Properties predicted by machine learning (not first-principles results)

amorphous Zr₀.₇₃Ni₀.₂₇ by ML-r2SCAN (remark: a learned potential made the glass; the modulus is about 15% above a fully relaxed glass's) → elastic modulus 70 GPa